ZrN(100)/GeS monolayer junction by ML-r²SCAN+rVV10 => unrelaxed work of separation 1.36 J/m²